Machine-learning estimates (not first-principles results):

At the ML-r2SCAN+rVV10 with HSE06 band edges level, scandium substituting for hafnium in HfS2 in R-3m (in the growth limit that most favours this defect) (remark: further charges may be stable) shows an E_form (EF at midgap) of 0.48 eV.
According to ML-r2SCAN with HSE06 band edges, a sodium-site vacancy in Nb3NaO8 in Pmmn (in the growth limit that most favours this defect) (remark: further charges may be stable) has an E_form (EF at midgap) of 1.20 eV.
According to ML-r2SCAN with HSE06 band edges, europium substituting for copper in NbCuS3 in Pnma (in the growth limit that most favours this defect) (remark: further charges may be stable) has an E_form (EF at midgap) of 1.50 eV.
According to ML-r2SCAN with HSE06 band edges, a tellurium-site vacancy in ZnBaSbTe4 in C2 (in the growth limit that most favours this defect) (remark: further charges may be stable) has an E_form (EF at midgap) of 1.07 eV.